hexagonal BaPtP(11-28) slab (P63/mmc, #194); ML-r2SCAN; electron work function 3.1 eV
rhombohedral Lu2FeZn3(02-21) slab (R-3m, #166); ML-r2SCAN; electron work function 3.6 eV
Hf5CrP2 (I4/mcm), (110) surface; ML-r2SCAN; electron work function 3.7 eV
URh3Ga2 (C2/m), (11-3) surface; ML-r2SCAN+rVV10; electron work function 4.2 eV
hexagonal ZrRu2(21-32) slab (P6/mmm, #191); ML-r2SCAN+rVV10; electron work function 4.1 eV
monoclinic Sc4CoTe(11-1) slab (P21/m, #11); ML-r2SCAN+rVV10; electron work function 3.3 eV
rhombohedral MgThSb(01-18) slab (R-3m, #166); ML-r2SCAN+rVV10; electron work function 3.5 eV
triclinic InCu12Sn2Ge3(010) slab (P1, #1); ML-r2SCAN; electron work function 4.5 eV
monoclinic Cu8Cd7RhO16(010) slab (C2/m, #12); ML-r2SCAN; electron work function 4.2 eV
orthorhombic HfAl5ReBC4(010) slab (C222, #21); ML-r2SCAN; electron work function 3.7 eV
tetragonal Eu2HoAg4Au8(212) slab (P4/mmm, #123); ML-r2SCAN; electron work function 3.9 eV
TbReCo (Imma), (101) surface; ML-r2SCAN; electron work function 2.6 eV